Rough figures, taken from calculations and perturbed at random

| Crystal | Space group | Case | Method | Remark | Result |
|---|---|---|---|---|---|
| wurtzite GaN | P6_3mc | diffusion of interstitial Si, q=+4 | approximate DFT (r2SCAN) | In r2SCAN another form that isn't compact lies up to 0.1 eV below the one that the barrier counts from | 2D migration barrier in the (0 0 1) plane 1.67 eV |
| bcc Mo | Im-3m | Ga–vacancy pair moving on the Mo sublattice | approximate DFT (r2SCAN) | - | migration barrier for 3D diffusion 1.89 eV |
| zinc-blende GaAs | F-43m | Te–vacancy pair moving on the As sublattice, q=+2 | approximate DFT (r2SCAN) | The guest and the vacancy have formal charges of one sign, so they may repel, and be kept together only by the definition; The lowest form's or the saddle's largest moves, in the smaller cell and then in HSE06, add up to over 0.8 Å, so HSE06's value is less sure | migration barrier for 3D diffusion 2.51 eV |
| rutile GeO2 | P4_2/mnm | diffusion of interstitial Sn, q=+4 | approximate DFT (r2SCAN) | - | [0 1 0] migration barrier 2.32 eV |